{"compound": "cubic aluminum phosphide (100)/rhombohedral NaRhO2(10-14) interface", "method": "ML-r2SCAN+rVV10", "remark": "this method failed a lab check", "work of separation [J/m²]": 2.0}
{"compound": "orthorhombic Ag3Sn(100)/cubic gallium antimonide (110) interface", "method": "ML-r2SCAN+rVV10", "remark": "this method failed a lab check", "work of separation [J/m²]": 0.9}